Surrogate-model predictions

Formula; Symmetry; Case; Functional; Remark; Result
ordered zinc-blende SiGe; F-43m; Cr(i) diffusion, q = +2; surrogate HSE06; -; migration barrier 0.81 eV
monoclinic HfZrO4 (HZO); Pc; O–Ga complex (O(i)–Ga(Hf)), ordered alloy phase; estimated HSE06; shallow levels aren't counted; trap level Et − Ev (3-/5-) 5.36 eV